Neural-network predictions for real and hypothetical materials (not simulated directly):

| Compound | Functional | Remark | Work per unit area to separate the interface without relaxation [J m⁻²] |
|---|---|---|---|
| AuIr deposited on ZrO2 | ML-r²SCAN | a learned potential made the glass | 0.8 |
| Ru3Mo deposited on HfO2, with 4.5 O/nm² at the interface | ML-r²SCAN | a learned potential made the glass | 2.5 |
| crystalline Ir3MoC4 on amorphous ZrO2 with 2 O/nm² between them | ML-r²SCAN | a learned potential made the glass | 2.9 |
| Ti3Ca deposited on Al2O3, with 4.5 O/nm² at the interface | ML-r²SCAN | a learned potential made the glass | 2.7 |